All results below come from a machine-learned surrogate that estimates what the named method would give; none is a calculation or measurement. Some random noise has been added.

Surrogate HSE06 puts the pair binding energy for diamond with a single Ag interstitial sitting right next to a substitutional Br atom (remark: all defects neutral) at 2.1 eV.
Surrogate r2SCAN segregation energy (minimum dopant energy over interface sites minus its energy within the semiconductor) for a single As atom replacing Si at the plane of contact between Zr2Cu (relaxed from COD 1524981) and Si(001) (remark: an idealized interface): -1.1 eV.
Here the defect-pair binding energy (all species neutral, positive for attraction) for a single N atom replacing O paired with substitutional Cr on the Ti site at nearest-neighbour distance in TiO2 (I41/amd) is given by surrogate HSE06 as 1.5 eV.
The surrogate HSE06 value of the pair binding energy for an adsorbed S atom paired with a single Si atom replacing Se at nearest-neighbour distance in monolayer MoSe2 (remark: all defects neutral) is 2.28 eV.
Turning to tetragonal zirconia-type HfO2(001) coated with In(101), with 2.1 F atoms per square nanometre at the boundary (remark: not checked against measurements), the surrogate r2SCAN work of separation (relaxed, with the impurity staying on whichever surface gives the lower energy) amounts to about 0.87 J/m2.
If surrogate HSE06 is used for a single Zn atom replacing Si and Al at an interstitial site in adjacent positions in the SiGe, ordered as zinc blende (the real alloy is random) lattice (remark: all defects neutral), the resulting pair binding energy is 2.3 eV.
In this work, the association energy (energy released on pairing, with all species neutral) for the Fe interstitial in the first coordination shell of Ta at a site normally held by Ge in Ge at the surrogate HSE06 level is 1.9 eV.
The surrogate HSE06 data give the binding energy (drop in energy from two distant neutral defects to one neutral pair) for the nearest-neighbour configuration of a substitutional N atom and Zn occupying one Ge site in Ge (Fd-3m) as about 1.84 eV.
The entry for As substituting for Si in the interfacial region of amorphous TiO2/Si(001) (remark: an idealized interface; a learned potential made the glass) records the surrogate r2SCAN bulk-to-interface transfer energy (dopant energy at the best interface site minus that in the semiconductor) as -0.55 eV.
